According to ML-r2SCAN, a dilute Co solute in magnesium (I4/mmm, No. 139) has an enthalpy of solution from the pure element of 0.8 eV.

At the ML-r2SCAN+rVV10 level, K(110) on top of TeO2(101) (remark: this method failed a lab check) shows a W_sep of 1.2 J m⁻².

According to ML-r2SCAN, Cs3CeF7 (Cm) (temperature: 300) has a direction-averaged phonon thermal conductivity of the isotopically pure crystal at 300 K from the Boltzmann transport equation with r2SCAN of 0.6 W/(m K).

At the ML-HSE06 with spin-orbit coupling where it matters, over all directions level, VAsO4 (Pnna) shows an electron effective mass m* of 2.2 m₀.

At the ML-HSE06 level, Na2MoF7 (Pmn21, No. 31) shows an estimated band gap Eg of 2.3 eV.

According to ML-r2SCAN+rVV10 with HSE06 band edges, the orthorhombic SrZrO3(001)/MgAl2O4(110) interface has a ΔEv (SrZrO3 relative to MgAl2O4) of 0.3 eV.

At the ML model of the study of adsorption in HSE06 (starting from r2SCAN's structures) level, the (100) surface of CaTa4B4 (P42/n) shows a hybrid-DFT (HSE06) adsorption energy for *O of -2.7 eV.

According to ML-r2SCAN, the (011) surface of Ba2InIrO6 (P21/c) (from the bulk band edges) has an IP of 4.0 eV.

According to ML-r2SCAN, CScNb2N2 (P63/mmc, No. 194) has a formation energy of -1.4 eV/atom.

According to ML-r2SCAN, a (101) slab of SrRhGa3 (Pnma, No. 62) has a work function φ of 3.1 eV.

At the ML-r2SCAN level, amorphous As51Ba49 oxynitride with 30% N (remark: a learned potential made the glass) shows an estimated Eg (with band tails) of 2.5 eV.

At the ML-r2SCAN+U level, LuCuO3 (Pnma, No. 62) shows an electron effective mass m* of 1.3 m₀.

According to an ML model of the study of adsorption in HSE06 (starting from r2SCAN's structures), a (10-12) slab of Y2Sc5In4Ga3Au4 (P-3m1, No. 164) has a hybrid-DFT (HSE06) adsorption energy for *F of -2.7 eV.

According to ML-r2SCAN+rVV10 with HSE06 band edges, monolayer ZrSe2/TiN(100) (remark: this method failed a lab check) has an electron injection barrier of 0.2 eV.

At the ML-r2SCAN level, amorphous Cr83N17 (remark: a learned potential made the glass) shows a ΔEf of 0.2 eV/atom.

According to ML-r2SCAN+rVV10, I4/mcm Hf2Ge(101) on R-3 CaSnF6(01-12) (remark: this method failed a lab check) has a W_sep of 2.2 J m⁻².